A fitted model's guesses for materials that may not exist (not calculations):

yttrium oxide iodide (YOI) (No. 129) by ML-optB86b-vdW → ρ 5.41 g/cm³
PtRh6W (No. 12) by ML-r2SCAN+rVV10 → ρ 14.8 g/cm³
O24TiZr11 (No. 18) by ML-HSE06 → ρ 5.91 g/cm³
AgIrPt2 (No. 166) by ML-PBEsol → ρ 18.8 g/cm³
Pu4Zr18Al3Ni3C6 (P-6m2) by ML-r2SCAN → ρ 7.66 g/cm³
Fe2ScTe3 (No. 160) by ML-r2SCAN+rVV10 → ρ 5.85 g/cm³
Al3AsP2 (No. 186) by ML-r2SCAN+rVV10 → ρ 2.84 g/cm³
AlGaLaZn2 (No. 15) by ML-r2SCAN → ρ 6.21 g/cm³